Calculated results with some random noise added

1. cubic Y2O3 (space group Ia-3), V_O-H_i pair: approximate HSE06 binding energy associated with v_O(0) + H_i(-1) → v_O–H_i(-1) 0.13 eV